formula & symmetry & functional & free-carrier plasma frequency [eV] \\
\hline
Ir$_5$B$_4$ & P6$_3$/mmc & ML-r2SCAN & 4.72 \\
Y$_3$Mg$_3$Pd$_2$Cu & P$\bar{6}$2m & ML-r2SCAN & 3.71 \\
CaGeLa & Cmcm & ML-r²SCAN+rVV10 & 1.90 \\
Sr$_2$Ga$_3$SiIr$_2$Pt$_2$ & P$\bar{3}$m1 & ML-r2SCAN & 4.49 \\